Approximate values from a learned model for materials that may not exist:

Q: What does ML-hybrid DFT (HSE06) give for Ba1 Mo1 O9 Se1 Zr1 (space group P2/m, #10)?
A: The estimated bandgap energy is 3.92 eV.

Q: What does ML-DFT (r2SCAN) give for melt-quenched amorphous Hf0.52B0.26P0.15La0.07O1.91 (remark: a learned potential made the glass)?
A: The static k value is 11.9.

Task: estimate the ML-HSE06+D3 result for K3Ca3AlSb4 (space group P63mc).
Answer: estimated bandgap energy 1.31 eV

Q: What does ML-HSE06 + SOC give for Zn0.625Cd0.375S/Ge on Si0.5Ge0.5(001) (remark: this method failed a lab check)?
A: The E_v(Zn0.625Cd0.375S) - E_v(Ge) is -2.05 eV.

Q: What does ML-RPBE give for the (110) surface of gupeiite (triiron silicide)?
A: The DFT-RPBE adsorption energy E_ads of C is 1.86 eV.

Q: What does ML-DFT (r2SCAN) give for Lu4 O15 Rh6 (space group P-3c1, #165)?
A: The shear modulus μ is 76 GPa.

Q: What does ML-DFT (r2SCAN) give for Hf2 O2 Ti3 (space group P4/mmm, #123)?
A: The estimated bandgap energy is 0.00 eV.

Task: estimate the ML-hybrid DFT (HSE06) result for N_{O} in B4 Ba2 O11 Sc2 (space group C2/c, #15) (remark: further charges may be stable).
Answer: (+/0) CTL above the VBM 0.60 eV